Approximate values from a learned model.

ML-r²SCAN run on Ta₃Si/a-ZrO₂ (remark: a learned potential made the glass; this method failed a lab check) finished: effective work function = 3.98 eV
ML-r²SCAN run on crystalline Nb₃Sn/a-Al₂O₃ (remark: a learned potential made the glass; this method failed a lab check) finished: effective work function = 4.02 eV
ML-r²SCAN run on crystalline NbWC2 on amorphous HfO2 (remark: a learned potential made the glass; this method failed a lab check) finished: effective work function = 4.17 eV
ML-r²SCAN run on crystalline TaWN₂/a-HfO₂, with 7 O/nm² at the interface (remark: a learned potential made the glass; this method failed a lab check) finished: effective work function = 5.06 eV
ML-r²SCAN run on crystalline Ti₃ScC₄/a-HfO₂, with 7 O/nm² at the interface (remark: a learned potential made the glass; this method failed a lab check) finished: effective work function = 3.95 eV
ML-r²SCAN run on crystalline AlN/a-HfO₂ (remark: a learned potential made the glass; this method failed a lab check) finished: effective work function = 3.74 eV
ML-r²SCAN run on largely disordered LaSc/a-HfO₂ (remark: a learned potential made the glass; this method failed a lab check) finished: effective work function = 3.35 eV
ML-r²SCAN run on largely disordered La₃Cr/a-Al₂O₃, with 2 O/nm² at the interface (remark: a learned potential made the glass; this method failed a lab check) finished: effective work function = 3.16 eV